Task: estimate the ML-r2SCAN meta-GGA result for Nb4O5Ga (space group Pmmm).
Answer: ε1 at 633 nm 6.6